* BeCdSi2As4 in I-4, Cu on Cd's site: an ML model of the study of a defect (r²SCAN, against HSE06's band edges) (remark: further charges may be stable) E_form (mid-gap Fermi level, growth conditions favoring the defect) -0.15 eV